Surrogate-model predictions

* TaB(001) on LaAsTe(101): ML-r2SCAN+rVV10 (remark: this method failed a lab check: work of separation) interface separation energy 1.55 J m-2
* Pd3Sn(100) on V2GaC(0001): ML-r2SCAN+rVV10 interface separation energy 4.73 J m-2
* TiW(100) [bcc (100)] on LaCuO2(01-12): ML-r2SCAN+rVV10 (remark: this method failed a lab check: work of separation) interface separation energy 2.14 J m-2
* Ag(111) on trigonal Pr2O3(0001): ML-r2SCAN+rVV10 (remark: this method failed a lab check: work of separation) interface separation energy 0.87 J m-2
* HgCdTe2(001) [zincblende (100)] on KO(010): ML-r2SCAN+rVV10 interface separation energy 0.51 J m-2
* P4/nmm BaZrN2(001) on P-3m1 CaCd2P2(10-11): ML-r2SCAN+rVV10 interface separation energy 0.95 J m-2
* Al(100) on ZrSe3(001): ML-r2SCAN+rVV10 (remark: this method failed a lab check: work of separation) interface separation energy 0.68 J m-2
* ThIr5(11-21) on tetragonal GeO2(101): ML-r2SCAN+rVV10 (remark: this method failed a lab check: work of separation) interface separation energy 2.42 J m-2
* Cs(100) on CuSbS2(001): ML-r2SCAN+rVV10 (remark: this method failed a lab check: work of separation) interface separation energy 1.1 J m-2
* P63/mmc Zr(10-10) on P63/mmc C(0001): ML-r2SCAN+rVV10 interface separation energy 1.06 J m-2
* β-Co(111) on Rb2O(111): ML-r2SCAN+rVV10 (remark: this method failed a lab check: work of separation) interface separation energy 0.67 J m-2
* Ti2GaN(0001) on GaS(0001): ML-r2SCAN+rVV10 (remark: this method failed a lab check: work of separation) interface separation energy 1.99 J m-2